Approximate values from a learned model (not first-principles results):

Q: What does an ML model of a learned potential give for amorphous Si65Mg29Ti6 oxide?
A: The density is 2.4 g/cm³.

Task: estimate the ML model of a learned potential result for amorphous Si0.08S0.92.
Answer: density 1.9 g/cm³

Task: estimate the ML model of a learned potential result for amorphous As17B13Te70.
Answer: density 5.3 g/cm³

Q: What does an ML model of a learned potential give for amorphous S50Sr38Mg12 oxide?
A: The density is 3.6 g/cm³.

Task: estimate the ML model of a learned potential result for amorphous Ga0.77Sb0.17S0.06.
Answer: density 5.0 g/cm³

Task: estimate the ML model of a learned potential result for a-Sr₀.₄₅Si₀.₂₄Al₀.₂₄Y₀.₀₇Ox.
Answer: density 3.7 g/cm³

Q: What does an ML model of a learned potential give for amorphous Al0.43Si0.32Sr0.25O1.535?
A: The density is 3.1 g/cm³.

Task: estimate the ML model of a learned potential result for amorphous Al66Ga34 oxide.
Answer: density 3.4 g/cm³

Q: What does an ML model of a learned potential give for amorphous Ge29S66Te5?
A: The density is 2.6 g/cm³.

Q: What does an ML model of a learned potential give for amorphous Si0.77Sr0.23O1.77?
A: The density is 2.8 g/cm³.

Task: estimate the ML model of a learned potential result for amorphous AlSiOxNy (Al:Si = 65:35, O:N = 72:28).
Answer: density 2.8 g/cm³

Q: What does an ML model of a learned potential give for amorphous As0.1Sb0.22Te0.17Se0.51?
A: The density is 5.1 g/cm³.

Task: estimate the ML model of a learned potential result for amorphous Sr41As34Al25 oxide.
Answer: density 3.9 g/cm³

Task: estimate the ML model of a learned potential result for amorphous Sb31S69.
Answer: density 3.7 g/cm³

Task: estimate the ML model of a learned potential result for amorphous SiTaLaOxNy (Si:Ta:La = 56:26:18, O:N = 77:23).
Answer: density 4.8 g/cm³

Task: estimate the ML model of a learned potential result for amorphous SiScOxNy (Si:Sc = 82:18, O:N = 72:28).
Answer: density 2.7 g/cm³

Q: What does an ML model of a learned potential give for amorphous Si28Ge11Se61?
A: The density is 3.4 g/cm³.

Q: What does an ML model of a learned potential give for amorphous Y0.83Si0.12Sc0.05O1.56?
A: The density is 4.7 g/cm³.

Q: What does an ML model of a learned potential give for amorphous Ga0.08Si0.25S0.67?
A: The density is 1.9 g/cm³.

Task: estimate the ML model of a learned potential result for amorphous SiYOxNy (Si:Y = 87:13, O:N = 93:7).
Answer: density 2.6 g/cm³

Q: What does an ML model of a learned potential give for amorphous Si0.86Al0.08Mg0.06O1.9?
A: The density is 2.2 g/cm³.

Q: What does an ML model of a learned potential give for amorphous Ge0.23As0.21Se0.56?
A: The density is 4.2 g/cm³.

Q: What does an ML model of a learned potential give for amorphous SiScOxNy (Si:Sc = 87:13, O:N = 89:11)?
A: The density is 2.4 g/cm³.

Q: What does an ML model of a learned potential give for amorphous Sb16As13Te56Se15?
A: The density is 5.6 g/cm³.

Task: estimate the ML model of a learned potential result for amorphous SiSrOxNy (Si:Sr = 67:33, O:N = 62:38).
Answer: density 3.4 g/cm³

Task: estimate the ML model of a learned potential result for amorphous Ge0.11Si0.36Te0.5S0.03.
Answer: density 4.2 g/cm³

Q: What does an ML model of a learned potential give for amorphous S36Ge10Sb37Te17?
A: The density is 4.7 g/cm³.

Q: What does an ML model of a learned potential give for amorphous SiTaOxNy (Si:Ta = 88:12, O:N = 78:22)?
A: The density is 3.1 g/cm³.

Q: What does an ML model of a learned potential give for amorphous Si82Sc18 oxynitride with 9% N?
A: The density is 2.5 g/cm³.

Q: What does an ML model of a learned potential give for amorphous AlSiLaOxNy (Al:Si:La = 40:33:27, O:N = 66:34)?
A: The density is 4.1 g/cm³.

Task: estimate the ML model of a learned potential result for amorphous Al0.55La0.38Ta0.07O1.57.
Answer: density 4.9 g/cm³

Task: estimate the ML model of a learned potential result for amorphous Ga0.52Y0.36Al0.12O1.5.
Answer: density 4.5 g/cm³